Machine-learning estimates, not calculations

Compound, Method, Remark, Result
Al (001)/Y₂Si₂O₇ (111) interface, estimated r²SCAN+rVV10, this method failed a lab check: a work of adhesion's change between two substrates, work of interfacial separation per unit area 0.9 J/m^2
PdF₄ (100) with a rhombohedral MoS₂ (0001) overlayer, estimated r²SCAN+rVV10, -, interface separation energy 0.63 J/m^2
Im-3m Ta(111) on P4/mmm TiAl(001), estimated r²SCAN+rVV10, -, interface separation energy 4.22 J/m^2
Ir (001)/SnO (001) interface, estimated r²SCAN+rVV10, this method failed a lab check: a work of adhesion's change between two substrates, work of interfacial separation per unit area 2.39 J/m^2
TiO₂ (110) (P4₂/mnm) with a LaMg₂ (100) overlayer, estimated r²SCAN+rVV10, this method failed a lab check: work of separation, interface separation energy 2.33 J/m^2
Sm₂O₂S (0001) with a NiSi₂ (111) overlayer, estimated r²SCAN+rVV10, this method failed a lab check: work of separation, interface separation energy 1.99 J/m^2
SiS₂ (010) with a SrMg (100) overlayer, estimated r²SCAN+rVV10, this method failed a lab check: work of separation, interface separation energy 0.49 J/m^2
Rb₂Se (110) with a PtCoO₂ (0001) overlayer, estimated r²SCAN+rVV10, this method failed a lab check: work of separation, interface separation energy 1.72 J/m^2
Lu₂Sn₂O₇ (110) with a TmAu (100) overlayer, estimated r²SCAN+rVV10, this method failed a lab check: work of separation, interface separation energy 3.35 J/m^2
KBiS₂ (10-14) with a RbLuS₂ (10-14) overlayer, estimated r²SCAN+rVV10, -, interface separation energy 0.91 J/m^2
P63/m Nb3S4(11-20) on Im-3m Fe(111), estimated r²SCAN+rVV10, -, interface separation energy 2.09 J/m^2
TiAl(101) on MoSi-ended Mo3Si(001) (A15 structure), estimated r²SCAN+rVV10, "this method has passed no lab check, and failed one on pairs that react", work of interfacial separation per unit area 3.8 J/m^2
P63/mmc Cr2AlC(0001) on Pm-3m FeCo(110), estimated r²SCAN+rVV10, -, interface separation energy 5.58 J/m^2
Ba₄As₂O (110) with a SnO₂ (110) overlayer, estimated r²SCAN+rVV10, -, interface separation energy 1.15 J/m^2
KH (110) with a Lu₂Sn₂O₇ (110) overlayer, estimated r²SCAN+rVV10, -, interface separation energy 1.26 J/m^2
K (100) with a Ta₅N₆ (10-10) overlayer, estimated r²SCAN+rVV10, -, interface separation energy 1.29 J/m^2
Ba₃SnO (100) with a HfB₂ (0001) overlayer, estimated r²SCAN+rVV10, -, interface separation energy 2.17 J/m^2
ZnPtF₆ (01-12) with an Al (110) overlayer, estimated r²SCAN+rVV10, this method failed a lab check: work of separation, interface separation energy 1.45 J/m^2
Fm-3m CoSi2(110) on P63/mmc Dy(10-10), estimated r²SCAN+rVV10, -, interface separation energy 3.84 J/m^2
Ca (001)/B-terminated ScB₂ (0001) interface, estimated r²SCAN+rVV10, "this method has passed no lab check, and failed one on pairs that react", work of interfacial separation per unit area 3.58 J/m^2
Sr (10-11) with a Fe (100) overlayer, estimated r²SCAN+rVV10, -, interface separation energy 1.78 J/m^2
CaZn₂As₂ (10-11) with a ZrRh₃ (100) overlayer, estimated r²SCAN+rVV10, this method failed a lab check: work of separation, interface separation energy 2.61 J/m^2
CaMg₂Sb₂ (0001) with a PtCoO₂ (0001) overlayer, estimated r²SCAN+rVV10, this method failed a lab check: work of separation, interface separation energy 2.92 J/m^2
Pnnm OsSb2(110) on Pnma GdGaO3(001), estimated r²SCAN+rVV10, -, interface separation energy 0.66 J/m^2